Surrogate-model predictions for possibly hypothetical materials (not simulated directly):

Li2B6Mo6O29 [Pc, No. 7] | ML-r²SCAN and HSE06 | static dielectric constant: 8.7
Zn0.0625Mg0.9375S/Zn0.8125Cd0.1875S0.5625Se0.4375 (substrate: Ge(110)) | ML-HSE06+SOC (remark: this method failed a lab check) | electron barrier from the first layer into the second: -0.74 eV
Ag2PdO3 [R3c, No. 161] | ML-HSE06 hybrid DFT | estimated band gap: 1.29 eV
Al0.75Ga0.25Sb/Al0.75Ga0.25As0.0625Sb0.9375 (substrate: InP(001)) | ML-HSE06+SOC (remark: this method failed a lab check) | electron barrier from the first layer into the second: 0.00 eV
InAs0.125P0.875/Al0.3125Ga0.6875As0.25Sb0.75 (substrate: InP(001)) | ML-HSE06+SOC (remark: this method failed a lab check) | electron barrier from the first layer into the second: 0.68 eV
a-Si0.61La0.32Sc0.07O1.8 | ML-HSE06 hybrid DFT (remark: a learned potential made the glass) | estimated gap with tail states: 5.81 eV
KHTeO3 [P-1, No. 2] | ML-r2SCAN meta-GGA | shear modulus: 13.4 GPa
a-Si0.73Ti0.15Sc0.12O1.94 | ML-r2SCAN meta-GGA (remark: a learned potential made the glass) | estimated gap with tail states: 3.46 eV
a-K0.52Se0.26S0.22 | ML-r2SCAN meta-GGA (remark: a learned potential made the glass) | static dielectric constant: 10.1
ThNI [P4/nmm, No. 129] | ML-r2SCAN meta-GGA | electronic permittivity by r2SCAN: 5.74
Ca2VPt7P3 [I-4m2] | ML-r2SCAN meta-GGA | bulk modulus: 167 GPa
film of Rh(001) on orthorhombic perovskite-structured SrSnO3(001) | ML-r²SCAN+rVV10 with HSE06 band edges | electron barrier: 0.61 eV